# Values estimated by a neural network for materials that may not exist (not first-principles results)

Formula  Space group  Functional  Remark  Result
CsRbYb2Bi2  P4mm  ML-HSEsol  -  estimated energy gap 1.47 eV
In<sub>0.4375</sub>Ga<sub>0.5625</sub>As<sub>0.1875</sub>Sb<sub>0.8125</sub>/Ga<sub>0.125</sub>Al<sub>0.875</sub>Sb heterojunction, pseudomorphic on InAs(110)  -  ML-HSE06+SOC  this method failed a lab check  CBO (Al<sub>0.875</sub>Ga<sub>0.125</sub>Sb − In<sub>0.4375</sub>Ga<sub>0.5625</sub>As<sub>0.1875</sub>Sb<sub>0.8125</sub>) 0.63 eV
monoclinic silver(I) nitrite (AgNO<sub>2</sub>)  P2<sub>1</sub>/c  ML-HSE  -  estimated energy gap 3.13 eV
NaAgSiF6  P-31c  ML-r2SCAN+rVV10  -  estimated energy gap 3.59 eV